Estimates from a network trained on simulations for known or invented materials (not calculations)

With ML-DFT (r2SCAN), we obtain for Cs2CdH4 (space group Pnma) a static k value of 8.0. Calculations on Gd3GaO6 (space group R-3) with ML-r2SCAN+U, with HSE06's ε∞ yield a static k value of 14.2. With ML-hybrid DFT (HSE06), we obtain for an In atom occupying a Pt lattice site (InPt) in MgAl8PtO14 (space group Pmn21) (remark: further charges may be stable) a trap level Et − Ev (1+/0) of 1.09 eV. With ML-RPBE, we obtain for the (10-11) face of Li2BaMg2Ge2 (space group R-3m) a RPBE adsorption energy of N of 0.53 eV. Calculations on Ni2(PO4)(OH) (space group P-1) with ML-DFT (r2SCAN) yield a mh* of 7.6 mₑ. With ML-r2SCAN+rVV10, we obtain for Te7O6F30 (space group P-1) a mh* of 31.6 mₑ. Calculations on CdHg2Se3 (space group Cc) with ML-r2SCAN and r2SCAN+rVV10 yield a static k value of 19.1. Calculations on Pb4Ti2Sb2O13 (space group P1) with ML-r2SCAN+rVV10 yield a me* of 1.06 mₑ. With ML-hybrid DFT (HSE06), we obtain for C on S's site in CuNiSbS3 (space group P212121) (remark: further charges may be stable) a trap level Et − Ev (0/1−) of 0.32 eV. With ML-HSE06+SOC, we obtain for the GaSb/ZnxMg1−xTe (x = 0.5625) heterojunction, pseudomorphic on InAs(110) (remark: this method failed a lab check) a conduction band offset Ec(Zn0.5625Mg0.4375Te) − Ec(GaSb) of 0.66 eV. Calculations on SrB12Te12 (space group P31c) with ML-DFT (r2SCAN) yield an electronic part of the relative permittivity (εel) of 7.89. With ML-DFT (r2SCAN), we obtain for the SbSi3/ZrO2 interface (remark: a learned potential made the glass; this method failed a lab check) an eWF of 3.92 eV. With ML-DFT (r2SCAN), we obtain for a-MgSiOxNy (Mg:Si = 76:24, O:N = 81:19) (remark: a learned potential made the glass) a ΔEf of -2.48 eV/atom. Calculations on a cubic RbH(100)/cubic GaAs(111)B heterostructure with ML-r2SCAN+rVV10 with HSE06 band edges yield a valence band offset Ev(RbH) − Ev(GaAs) of -1.67 eV. Calculations on a-Ge0.58Sb0.21S0.21 with ML-r2SCAN+rVV10 (remark: a learned potential made the glass) yield a Young's modulus E of 52.2 GPa. With ML-r2SCAN+rVV10, we obtain for ordered Li4GeTe0.5Se3.5 (space group C2/m) a mh* of 1.18 mₑ. With ML-r2SCAN with HSE06's shift, we obtain for a-Sn0.04As0.21Sb0.06Se0.69 (remark: a learned potential made the glass; this method failed a lab check) an estimated E_Tauc of 1.42 eV. With ML-DFT (r2SCAN), we obtain for a-La0.31Ge0.23Se0.46 (remark: a learned potential made the glass) a static dielectric constant ε0 of 23.4. With ML-DFT (r2SCAN), we obtain for a-La0.53Sn0.29Se0.18 (remark: a learned potential made the glass) a static dielectric constant ε0 of 23.0. Calculations on amorphous Si59Fe41 oxynitride with 68% N with ML-r2SCAN with HSE06's shift (remark: a learned potential made the glass; this method failed a lab check) yield an estimated E_Tauc of 3.56 eV. Calculations on I4/mcm CuAl2(101) on F-43m InP(100) with ML-r2SCAN+rVV10 with HSE06 band edges (remark: this method failed a lab check) yield an n-type Schottky barrier of 0.50 eV. Calculations on NdTb (space group P63/mmc) with ML-DFT (r2SCAN) yield a modulus of rigidity (G) of 21.6 GPa. With ML-DFT (PBEsol), we obtain for GdPdY2 (space group Cmcm) a room-temperature resistivity of 95 μΩ-cm. Calculations on the ZnSe1−xTex (x = 0.3125)/Al0.375Ga0.625As0.9375Sb0.0625 heterojunction, pseudomorphic on ZnS0.5Se0.5(001) with ML-HSE06+SOC (remark: this method failed a lab check) yield a valence band offset Ev(ZnSe0.6875Te0.3125) − Ev(Al0.375Ga0.625As0.9375Sb0.0625) of -0.31 eV.